Machine-learning estimates for real and hypothetical materials

ML-HSE06 run on Ba3Ti3O6(BO3)2 (space group P21) finished: estimated band gap = 4.09 eV